Values estimated by a neural network for materials that may not exist

Crystal & Method & Remark & Mean coordination of the cations \\
\hline
non-crystalline (TeO$_{2}$)$_{0.851}$(Nb$_{2}$O$_{5}$)$_{0.08}$(Bi$_{2}$O$_{3}$)$_{0.069}$ & ML-r²SCAN+rVV10 & a learned potential made the glass & 4.52 \\
amorphous Al2O3-WO3-SiO2 (molar ratio 22:41.5:36.6) & ML-r²SCAN+rVV10 & a learned potential made the glass & 4.39 \\
non-crystalline Al$_{0.38}$Hf$_{0.33}$Si$_{0.29}$O$_{0.78}$N$_{0.69}$ & ML-r²SCAN+rVV10 & a learned potential made the glass & 4.74 \\
non-crystalline (Ta$_{2}$O$_{5}$)$_{0.614}$(La$_{2}$O$_{3}$)$_{0.14}$(ZrO$_{2}$)$_{0.246}$ & ML-r²SCAN+rVV10 & a learned potential made the glass & 6.13 \\
non-crystalline (Al$_{2}$O$_{3}$)$_{0.575}$(HfO$_{2}$)$_{0.333}$(B$_{2}$O$_{3}$)$_{0.092}$ & ML-r²SCAN+rVV10 & a learned potential made the glass & 4.84 \\
non-crystalline (HfO$_{2}$)$_{0.486}$(La$_{2}$O$_{3}$)$_{0.13}$(SiO$_{2}$)$_{0.203}$(ZrO$_{2}$)$_{0.181}$ & ML-r²SCAN+rVV10 & a learned potential made the glass & 6.11 \\
non-crystalline (HfO$_{2}$)$_{0.402}$(ZrO$_{2}$)$_{0.268}$(Al$_{2}$O$_{3}$)$_{0.117}$(TiO$_{2}$)$_{0.212}$ & ML-r²SCAN+rVV10 & a learned potential made the glass & 5.96 \\
amorphous Zr36Mg33Al21Si10 oxynitride with 30% N & ML-r²SCAN+rVV10 & a learned potential made the glass & 4.97 \\